Learned estimates of DFT results (not calculations)

Formula; Symmetry; Theory; Resistivity at 300 K [μΩ cm]
Ca1 Ni1 Sn1; Imm2, orthorhombic; ML-DFT-r2SCAN; 37.0
C2 Y3; P-3m1, trigonal; ML-DFT-PBEsol; 43.1
As3 Mo1 Tm4; P2/c, monoclinic; ML-DFT-r2SCAN; 89
Ir4 N9 Pd15 Th3 Ti13; P6_3mc, hexagonal; ML-DFT-r2SCAN; 106
Mo3Al; Pm-3n; ML-PBEsol + spin-orbit coupling; 20.2
Ca1 Fe1 In9 N8 Sr6; P2/m, monoclinic; ML-DFT-PBEsol; 45.5
CoPd2Be3; P-3m1; ML-PBEsol + spin-orbit coupling; 5.7
Au5 K1; P6/mmm, hexagonal; ML-PBEsol + spin-orbit coupling; 11.3
Mo10 Re3 Sb2 Si3 Ta18; P4_2/nbc, tetragonal; ML-DFT-r2SCAN; 33.5
Au2 Bi3 Cu10 S12; R-3m, rhombohedral; ML-DFT-r2SCAN; 119
Gd25 Mo3 O48; R-3, rhombohedral; ML-DFT-r2SCAN; 133
ThRu; Cmcm; ML-DFT-r2SCAN; 26.0
Re1 Ru3 Si4; Im-3m, cubic; ML-DFT-r2SCAN; 8.1
Na2Er2Hg3; P-62m; ML-DFT-r2SCAN; 58
dimanganese arsenide; P4/nmm, tetragonal; ML-DFT-PBEsol; 98
CeIn4Si2RuRh; F-43m; ML-DFT-r2SCAN; 62